ML estimates for possibly hypothetical materials (not calculations).

Task: estimate the ML-r2SCAN meta-GGA result for FeIr on amorphous ZrO2 (remark: a learned potential made the glass; this method failed a lab check).
Answer: effective work function 4.61 eV

Q: What does ML-r2SCAN meta-GGA give for hafnium oxide covered by crystalline TaTi, interfacial oxygen 7 nm⁻² (remark: a learned potential made the glass; this method failed a lab check)?
A: The effective work function is 3.76 eV.

Task: estimate the ML-r2SCAN meta-GGA result for alumina covered by crystalline PbC, interfacial oxygen 7 nm⁻² (remark: a learned potential made the glass; this method failed a lab check).
Answer: effective work function 4.81 eV

Q: What does ML-r2SCAN meta-GGA give for hafnium oxide covered by crystalline MoTaN2, interfacial oxygen 7 nm⁻² (remark: a learned potential made the glass; this method failed a lab check)?
A: The effective work function is 5.15 eV.

Q: What does ML-r2SCAN meta-GGA give for alumina covered by MoSc (remark: a learned potential made the glass; this method failed a lab check)?
A: The effective work function is 3.46 eV.

Q: What does ML-r2SCAN meta-GGA give for hafnium oxide covered by BeTi, interfacial oxygen 7 nm⁻² (remark: a learned potential made the glass; this method failed a lab check)?
A: The effective work function is 3.68 eV.

Q: What does ML-r2SCAN meta-GGA give for zirconia covered by crystalline TlC, interfacial oxygen 4.5 nm⁻² (remark: a learned potential made the glass; this method failed a lab check)?
A: The effective work function is 4.49 eV.

Task: estimate the ML-r2SCAN meta-GGA result for Al3Ni on amorphous Al2O3 with 4.5 O/nm² between them (remark: a learned potential made the glass; this method failed a lab check).
Answer: effective work function 3.60 eV

Task: estimate the ML-r2SCAN meta-GGA result for zirconia covered by crystalline tin carbide, interfacial oxygen 7 nm⁻² (remark: a learned potential made the glass; this method failed a lab check).
Answer: effective work function 4.21 eV

Task: estimate the ML-r2SCAN meta-GGA result for hafnium oxide covered by crystalline MgLaN2 (remark: a learned potential made the glass; this method failed a lab check).
Answer: effective work function 3.62 eV

Task: estimate the ML-r2SCAN meta-GGA result for crystalline VWN2 on amorphous HfO2 (remark: a learned potential made the glass; this method failed a lab check).
Answer: effective work function 3.91 eV

Task: estimate the ML-r2SCAN meta-GGA result for zirconia covered by Ni3W, interfacial oxygen 7 nm⁻² (remark: a learned potential made the glass; this method failed a lab check).
Answer: effective work function 4.84 eV

Task: estimate the ML-r2SCAN meta-GGA result for hafnium oxide covered by LaSn, interfacial oxygen 7 nm⁻² (remark: a learned potential made the glass; this method failed a lab check).
Answer: effective work function 3.62 eV

Q: What does ML-r2SCAN meta-GGA give for crystalline W3Cr on amorphous Al2O3 with 4.5 O/nm² between them (remark: a learned potential made the glass; this method failed a lab check)?
A: The effective work function is 4.49 eV.

Q: What does ML-r2SCAN meta-GGA give for silica covered by crystalline Zr3NbN4 (remark: a learned potential made the glass; this method failed a lab check)?
A: The effective work function is 3.22 eV.

Task: estimate the ML-r2SCAN meta-GGA result for zirconia covered by V3La (remark: a learned potential made the glass; this method failed a lab check).
Answer: effective work function 3.59 eV